Predictions of a model fitted to DFT for materials that may not exist (not first-principles results).

When tetragonal SrICl (P4/nmm, tetragonal) is calculated with ML-DFT-r2SCAN, the clamped-ion polarisability is 10.5 Å³ per formula unit.